Estimates, from a fitted model

# ML-estimated volume per atom [Å³]; ML-estimated heat of formation [eV/atom]
C3Cl3KO3Os, 21.4, -1.04
BaLa2MgO5, 15.28, -3.43
AlSi, 18.38, 0.00
Al4SiS4, 20.9, -0.99
O19RbSmW7, 13.43, -2.32
SSe14Te4Tm2, 27.6, -0.45
KBa0.42Sr0.58CO3F, 16.12, -2.65
As3CrH9O3Ti3, 11.35, -0.86